{"formula": "Ni₃HfO₅", "sg": "Pmma, #51", "case": "(102) surface plane, from the bulk band edges", "xc": "ML-r²SCAN+U", "IP [eV]": 5.39}
{"formula": "Ba₂FeInO₅", "sg": "Cmc2₁, #36", "case": "(010) surface plane, from the bulk band edges", "xc": "ML-HSE06", "IP [eV]": 6.26}
{"formula": "MgCu₂O₃", "sg": "Immm, #71", "case": "(103) surface plane, from the bulk band edges", "xc": "ML-HSE06", "IP [eV]": 5.63}
{"formula": "BaBeS₂", "sg": "I-42d, #122", "case": "(110) surface plane, from the bulk band edges", "xc": "ML-HSE06", "IP [eV]": 5.12}
{"formula": "Rb₂UTe₃", "sg": "C2/m, #12", "case": "(20-1) surface plane, from the bulk band edges", "xc": "ML-HSE06", "IP [eV]": 3.76}
{"formula": "Ag₂Zn₂SiO₅", "sg": "Ibam, #72", "case": "(011) surface plane, from the bulk band edges", "xc": "ML-HSE06", "IP [eV]": 6.56}
{"formula": "CaHf₄N₆", "sg": "C2/m, #12", "case": "(311) surface plane, from the bulk band edges", "xc": "ML-r²SCAN", "IP [eV]": 4.26}
{"formula": "Rb₄Zn₂GeAsP₃", "sg": "Cc, #9", "case": "(13-1) surface plane, from the bulk band edges", "xc": "ML-HSE06", "IP [eV]": 3.01}
{"formula": "Ba₃WO₅Cl₂", "sg": "Cmcm, #63", "case": "(011) surface plane, from the bulk band edges", "xc": "ML-HSE06", "IP [eV]": 6.48}
{"formula": "Ba2SiSe4", "sg": "P21/m", "case": "(10-1) surface, from the bulk band edges", "xc": "ML-HSE06", "IP [eV]": 4.70}
{"formula": "Sm₂TiSeN₂O₅", "sg": "Pmm2, #25", "case": "(001) surface plane, from the bulk band edges", "xc": "ML-HSE06", "remark": "4f levels left out", "IP [eV]": 6.74}
{"formula": "Ba₃Sb₂O₆", "sg": "P-1, #2", "case": "(01-1) surface plane, from the bulk band edges", "xc": "ML-HSE06", "IP [eV]": 4.49}
{"formula": "MoFeO₄", "sg": "C2/c, #15", "case": "(20-1) surface plane, from the bulk band edges", "xc": "ML-HSE06", "IP [eV]": 6.67}
{"formula": "Rb₃TaO₄", "sg": "P2/c, #13", "case": "(21-1) surface plane, from the bulk band edges", "xc": "ML-r²SCAN", "IP [eV]": 3.93}
{"formula": "CaGa₂SiO₆", "sg": "P-1, #2", "case": "(01-1) surface plane, from the bulk band edges", "xc": "ML-r²SCAN+U", "IP [eV]": 7.61}
{"formula": "CuCoBr₄", "sg": "I-4, #82", "case": "(100) surface plane, from the bulk band edges", "xc": "ML-HSE06", "IP [eV]": 7.52}
{"formula": "SrSc₂Si₂O₈", "sg": "P-3, #147", "case": "(10-10) surface plane, from the bulk band edges", "xc": "ML-r²SCAN", "IP [eV]": 7.15}
{"formula": "ScF₃", "sg": "P4/mbm, #127", "case": "(111) surface plane, from the bulk band edges", "xc": "ML-HSE06", "IP [eV]": 11.80}
{"formula": "Zn₄P₆N₁₂S", "sg": "I-43m, #217", "case": "(110) surface plane, from the bulk band edges", "xc": "ML-HSE06", "IP [eV]": 7.94}
{"formula": "La₂Cu₂MgO₆", "sg": "I4/mmm, #139", "case": "(116) surface plane, from the bulk band edges", "xc": "ML-r²SCAN+U", "IP [eV]": 4.68}
{"formula": "Ca₃FeO₄", "sg": "Cmmm, #65", "case": "(241) surface plane, from the bulk band edges", "xc": "ML-r²SCAN+U", "IP [eV]": 3.40}
{"formula": "CsHF2", "sg": "I4/mcm", "case": "(101) surface, from the bulk band edges", "xc": "ML-HSE06", "IP [eV]": 8.37}
{"formula": "BaNiO₂", "sg": "Cmcm, #63", "case": "(110) surface plane, from the bulk band edges", "xc": "ML-HSE06", "IP [eV]": 2.89}
{"formula": "RbLiPaPbBr8", "sg": "P2/c", "case": "(10-1) surface, from the bulk band edges", "xc": "ML-r²SCAN+rVV10", "IP [eV]": 5.16}